Estimated by a model fitted to DFT

monoclinic HfO2 (P21/c), Mo on Hf's site next to W on Hf's site by ML-predicted HSE06 (remark: shallow levels aren't counted) → (0/-) level relative to the valence band maximum 4.5 eV
monoclinic ZrO2 (P21/c), C on Zr's site next to Ca on Zr's site by ML-predicted HSE06 → binding energy ((C_Zr–Ca_Zr)^{2-} formed from C_Zr^{0} + Ca_Zr^{2-}, positive if bound) 0.8 eV
HfZrO4 (HZO) (Pc, No. 7), diffusion of interstitial Mn, ordered ferroelectric, singly positive by ML-estimated HSE06 → migration barrier 2.03 eV
4H-silicon carbide, (Ti_Si + Li_C) complex by ML-predicted HSE06 (remark: shallow levels aren't counted) → (-/2-) level relative to the valence band maximum 2.1 eV
wurtzite GaN (P63mc), Cd on Ga's site next to P on Ga's site by estimated HSE06 → binding energy (neutral pair from neutral constituents, positive if bound) 3.54 eV
diamond cubic silicon (Fd-3m, No. 227), (Na_i + Cu_i) complex by surrogate HSE06 (remark: shallow levels aren't counted) → (2+/+) level relative to the valence band maximum 0.63 eV
alpha-quartz silicon dioxide, (F_i + Sc_Si) complex by ML-estimated HSE06 → binding energy (EF at the CBM, positive if bound) -0.43 eV
2H-aluminum nitride, (H_i + Cl_N) complex by ML-estimated HSE06 (remark: shallow levels aren't counted) → (3+/+) level relative to the valence band maximum 1.94 eV